Surrogate-model predictions

When the Cu_Ga-Mg_Ga pair in wurtzite GaN (space group P63mc) is calculated with ML-estimated HSE06, the pair binding energy at total charge -2 is -0.29 eV.

When substitutional Zn on the Ge sublattice paired with Zn at a Ge site in germanium is calculated with ML-estimated HSE06, the binding energy (positive if they attract) (between neutral defects) is -0.11 eV.

When a single Sb atom replacing Ge in the first coordination shell of an interstitial K atom in rutile GeO2 (space group P42/mnm) is calculated with estimated HSE06, the binding energy (positive if they attract) (Fermi level at mid-gap) is -0.36 eV.

When the 1NN complex of one Na atom in place of a host Hf atom with Na on the Hf sublattice in baddeleyite-type HfO2 is calculated with ML-estimated HSE06 (remark: shallow levels aren't counted), the transition level above valence band (+1/0) is 0.42 eV.

We ran ML-HSE06 on the H interstitial paired with Zn on the Ti sublattice at nearest-neighbour distance in anatase TiO2 (remark: shallow levels aren't counted) and found that its +1/-1 level relative to the VBM is 1.07 eV.

When Te substituting Ta and migrating via a Ta vacancy in rock-salt TaC is calculated with ML-predicted r2SCAN, the energy barrier for diffusion (excluding formation) is 5.14 eV.

We ran ML-estimated HSE06 on Si on the O sublattice as a nearest neighbour of S on the O sublattice in cubic In2O3 (remark: shallow levels aren't counted) and found that its energy of the +2/+1 transition above the valence band top is 2.12 eV.

We ran ML-predicted HSE06 on the nearest-neighbour configuration of the Be interstitial and the O vacancy in β-Ga2O3 and found that its binding energy for all-neutral constituents is 0.51 eV.

When a complex of F at an As site and a Li interstitial in cubic BAs (space group F-43m) is calculated with estimated HSE06, the energy gain upon F_As(-2) + Li_i(+1) → F_As–Li_i(-1) is 2.17 eV.

When interstitially diffusing Ta in the +2 charge state in rhombohedral YOF is calculated with surrogate HSE06, the diffusion barrier is 1.9 eV.

When tungsten hopping via vacancies in ZnS (space group F-43m) (zinc-blende, on Zn's site, paired with a vacancy of Zn, charge 0) is calculated with ML-estimated HSE06, the migration enthalpy is 1.97 eV.

When Ag on the Mg site next to F replacing an O atom in rock-salt MgO is calculated with ML-estimated HSE06, the stabilization energy of the pair in Ag_Mg(+1) + F_O(+1) → Ag_Mg–F_O(+2) is -0.27 eV.

We ran ML-estimated HSE06 on a complex of substitutional Cd on the Zr site and Y at a site normally held by Zr at nearest-neighbour separation in HfZrO4 (space group Pc) (an ordered alloy) and found that its binding energy associated with Cd_Zr(0) + Y_Zr(0) → Cd_Zr–Y_Zr(0) is 0.65 eV.

We ran ML-predicted HSE06 on B on N's site next to Nb on B's site in h-BN (space group P63/mmc) (remark: shallow levels aren't counted) and found that its thermodynamic +1/0 level above the valence band is 2.44 eV.

When a Mg_Si substitution next to phosphorus in place of one silicon atom in zinc-blende SiGe (an ordered alloy) is calculated with ML-predicted HSE06, the pair binding energy (Mg_Si(-2) + P_Si(+1) → Mg_Si–P_Si(-1)) is 0.67 eV.

When O(i) carrying total charge +2 in SiC (4H) is calculated with estimated r2SCAN, the migration energy is 2.94 eV.

We ran ML-estimated HSE06 on the Si_O-V_Sn complex in litharge-type SnO (remark: shallow levels aren't counted) and found that its location of ε(+3/+2) above the valence band edge is 0.38 eV.

When vacancy-assisted O on W sites (with V_W) in W (space group Im-3m) (bcc) is calculated with ML-r2SCAN, the hopping barrier for long-range diffusion is 1.78 eV.

We ran ML-predicted HSE06 on a complex of F substituting for O and a Sc_Y substitution in cubic Y2O3 (space group Ia-3) (remark: shallow levels aren't counted) and found that its +1/0 level, VBM-referenced is 5.03 eV.

We ran surrogate HSE06 on a Na atom at an interstitial site beside As replacing an O atom in low quartz (SiO2) (remark: shallow levels aren't counted) and found that its +2/+1 charge-state transition energy above the VBM is 1.46 eV.

We ran surrogate HSE06 on a complex of a vacancy on the F sublattice and vanadium at an interstitial site in cubic calcium difluoride (remark: shallow levels aren't counted) and found that its transition level above valence band (+2/+1) is 6.33 eV.

We ran ML-predicted HSE06 on a complex of Ge in place of one Be atom and In replacing a Be atom in wurtzite BeO and found that its pair binding energy (Ge_Be(+2) + In_Be(+1) → Ge_Be–In_Be(+3)) is -1.61 eV.

When Te in place of one O atom beside B on the Al site in θ-Al2O3 is calculated with surrogate HSE06, the neutral-state association energy is 1.26 eV.

When a nearest-neighbor pair of Te replacing an O atom and Ga at a Zr site in m-ZrO2 is calculated with estimated HSE06, the binding energy (positive if they attract) (Ga_Zr(-1) + Te_O(+6) → Ga_Zr–Te_O(+5)) is 3.09 eV.

We ran ML-estimated HSE06 on niobium replacing an indium atom next to tungsten on the zinc site in InGaZnO4 (space group P2/m) (an ordered alloy) and found that its binding energy (positive if they attract) (between neutral defects) is -0.22 eV.

When Sr in interstitial configuration [+2] in orthorhombic Si2N2O is calculated with ML-estimated r2SCAN, the long-range migration barrier is 1.1 eV.

When the nearest-neighbour configuration of one Pd atom in place of a host C atom and Ge on the C sublattice in C (space group Fd-3m) is calculated with ML-estimated HSE06, the Fermi-level-dependent binding energy at the conduction band's bottom is -0.15 eV.

When C on S's site next to Ti on W's site in bulk 2H-WS2 is calculated with ML-predicted HSE06 (remark: shallow levels aren't counted), the energy of the -1/-2 transition above the valence band top is 0.9 eV.

When the 1NN complex of substitutional Zr on the Si site with a single Mn interstitial in β-Si3N4 is calculated with ML-HSE06 (remark: shallow levels aren't counted), the position of the +1/0 level above the VBM is 2.98 eV.

When one Cl atom in place of a host Te atom with Re occupying one Zn site as its nearest neighbour in cubic ZnTe is calculated with surrogate HSE06 (remark: shallow levels aren't counted), the position of the +2/+1 level above the VBM is 0.67 eV.

When a Si atom occupying a Cd site next to a vacancy on the Te site in zinc-blende CdTe (space group F-43m) is calculated with estimated HSE06 (remark: shallow levels aren't counted), the ε(+2/0) referenced to the valence band edge is 1.14 eV.

When vacancy-mediated C_Sn (V_Sn partner) with charge -4 in rutile SnO2 is calculated with ML-r2SCAN, the migration barrier is 2.5 eV.